Machine-learning estimates, not calculations

compound	functional	remark	work of separation [J/m²]
TiNiSn(110) (F-43m) on top of CdSe(110) (F-43m)	ML-predicted r2SCAN+rVV10	-	1.9
Ta2N(0001) (P-31m) on top of HfTe2(0001) (P-3m1)	ML-predicted r2SCAN+rVV10	-	1.6
LaH2(110) (Fm-3m) on top of Al(111) (Fm-3m)	ML-predicted r2SCAN+rVV10	-	1.2
Pm-3m SrTl(110) on P-3m1 Ba3MgNb2O9(11-20)	ML-predicted r2SCAN+rVV10	this method failed a lab check: work of separation	1.3
YbSi2(11-20) (P6/mmm) on top of PdGe(011) (Pnma)	ML-predicted r2SCAN+rVV10	-	1.7
Co2FeAl(100) (Fm-3m) on top of Co2MnAl(111) (Fm-3m)	ML-predicted r2SCAN+rVV10	-	5
Ta(110) (Im-3m) on top of V3Sb(100) (Pm-3n)	ML-predicted r2SCAN+rVV10	-	4.2
Y2BiO2(101) (I4/mmm) on top of TaB(111) (Cmcm)	ML-predicted r2SCAN+rVV10	-	2
MgAu(110) (Pm-3m) on top of V2AlC(0001) (P6_3/mmc)	ML-predicted r2SCAN+rVV10	-	3.2
InBi(001) (P4/nmm) on top of Cr3Si(100) (Pm-3n)	ML-predicted r2SCAN+rVV10	-	1.9
Cu3Al(100) (Pmmn) on top of NaNO3(0001) (R-3c)	ML-predicted r2SCAN+rVV10	this method failed a lab check: work of separation	1.2
LaS(100) (Fm-3m) on top of BP(100) (F-43m)	ML-predicted r2SCAN+rVV10	this method failed a lab check: work of separation	1.7
Au(111) (Fm-3m) on top of NiTiO3(0001) (R-3)	ML-predicted r2SCAN+rVV10	this method failed a lab check: work of separation	1.2
I4/mmm TiAl3(001) on Pnnm PtGe2(010)	ML-predicted r2SCAN+rVV10	-	2.9
ThGe(100) (Fm-3m) on top of TaNi3(010) (Pmmn)	ML-predicted r2SCAN+rVV10	-	4.3
Be(0001) (P6_3/mmc) on top of PdF4(110) (Fdd2)	ML-predicted r2SCAN+rVV10	this method failed a lab check: work of separation	5.4